Estimated by a model fitted to DFT

With ML-estimated HSE06, we obtain for a nearest-neighbor pair of lutetium replacing a hafnium atom and substitutional cadmium on the hafnium sublattice in polar orthorhombic HfO2 [Pca21] (remark: shallow levels aren't counted) an energy of the -1/-3 transition above the valence band top of 1.46 eV.

Calculations on the La_B-Re_B complex in h-BN [P63/mmc] with estimated HSE06 (remark: shallow levels aren't counted) yield a ε(+1/0) above the valence band maximum of 3.26 eV.

With ML-estimated HSE06, we obtain for interstitial Fe next to interstitial Na in alpha-quartz GeO2 (remark: shallow levels aren't counted) an energy of the 0/-1 transition above the valence band top of 4.95 eV.

Calculations on the Na-on-Si substitution paired with the In-on-Si substitution at nearest-neighbour distance in silicon with estimated HSE06 (remark: shallow levels aren't counted) yield a +1/0 ionization level above the VBM of 0.24 eV.

With ML-HSE06, we obtain for one N atom in an interstitial position and Sc at a site normally held by C side by side in C [Fd-3m] (remark: shallow levels aren't counted) a thermodynamic +1/0 level above the valence band of 1.22 eV.

With ML-HSE06, we obtain for a complex of B at a Si site and a Sr_Si substitution in β-Si3N4 (remark: shallow levels aren't counted) a transition level above valence band (-1/-2) of 2.24 eV.

With surrogate HSE06, we obtain for one C atom in an interstitial position as a nearest neighbour of Be on the Al sublattice in wurtzite AlN (remark: shallow levels aren't counted) a transition level for +3/+1 relative to the VBM of 1.43 eV.

Calculations on a complex of a vacancy left by a missing Hf atom and Ba substituting for Hf at nearest-neighbour separation in zircon-type HfSiO4 with ML-predicted HSE06 (remark: shallow levels aren't counted) yield an energy of the 0/-2 transition above the valence band top of 1.85 eV.